Surrogate-model predictions

Q: What does ML-estimated r2SCAN give for the +3 state of Ru interstitial in ZnO (wurtzite)?
A: The migration barrier is 1.22 eV.

Task: estimate the surrogate HSE06 result for a Be atom occupying a C site paired with a La atom occupying a C site in cubic diamond (C).
Answer: fixed-charge binding energy for Be_C(-1) + La_C(+1) → Be_C–La_C(0) 6.14 eV

Task: estimate the estimated HSE06 result for a beryllium atom occupying a hafnium site next to a La_Hf substitution in monoclinic HfO2 (remark: shallow levels aren't counted).
Answer: depth of the +1/0 level below the CBM 5.2 eV

Task: estimate the ML-HSE06 result for the first-neighbour pair formed by one As atom in place of a host La atom and a single F interstitial in hexagonal La2O3 (remark: shallow levels aren't counted).
Answer: transition level for +2/+1 relative to the VBM 0.57 eV